Within ML-r²SCAN, a dilute Cr solute in Pd (space group P63/mmc) is found to have a solution energy relative to the elemental solute of -0.61 eV.
An isolated Au solute atom in rhombohedral antimony (space group R-3m) was studied in ML-r²SCAN+rVV10, where its solution energy relative to the elemental solute equals 0.64 eV.
A dilute Ga solute in Ir (space group Fm-3m) was studied in ML-r²SCAN, where its solution energy relative to the elemental solute equals -0.46 eV.
Within ML-r²SCAN, an isolated Sn solute atom in cubic manganese metal (space group I-43m) is found to have a solution energy relative to the elemental solute of -0.26 eV.
An isolated W solute atom in hexagonal aluminum (space group P63/mmc) was studied in ML-r²SCAN, where its solution energy relative to the elemental solute equals 0.09 eV.
Within ML-r²SCAN, an isolated Zn solute atom in tungsten is found to have a solution energy relative to the elemental solute of 1.23 eV.
A dilute Al solute in Pt (space group Im-3m) was studied in ML-r²SCAN, where its solution energy relative to the elemental solute equals -3.00 eV.
Within ML-r²SCAN, an isolated Hf solute atom in rhodium metal is found to have a solution energy relative to the elemental solute of -2.62 eV.
A dilute Au solute in Zr (space group Fm-3m) was studied in ML-r²SCAN, where its solution energy relative to the elemental solute equals -0.95 eV.